These notes report only estimates from a machine-learned model of what the named methods would give, not calculations or measurements. Some random noise has been added.

Here the pair binding energy for a pair of adjacent defects in Si (Fd-3m) comprising one Co atom in an interstitial position and a single Mo interstitial (remark: all defects neutral) is given by ML-HSE06 as 1.52 eV.
This section concerns Ni occupying one Si site as a nearest neighbour of Co at an interstitial site in SiGe, ordered as zinc blende (the real alloy is random), whose binding energy (separated minus paired, all defects neutral) in ML-HSE06 is 1.69 eV.
Note that the ML-HSE06 neutral complex binding energy for Cu at an interstitial site directly beside a single H atom replacing Ge in germanium is 2.5 eV.
The incremental binding energy (separate cluster and interstitial minus the combined complex, all neutral) for Si (Fd-3m) containing the Pd_i defect attached to a cluster of one Te substituted next to a vacancy, according to ML-HSE06, is 3.69 eV.
The value we adopt for the ML-HSE06 complex binding energy (sum of the two neutral formation energies minus that of the neutral pair) of Mo at an interstitial site directly beside Ba occupying one Si site in silicon is 2.80 eV.
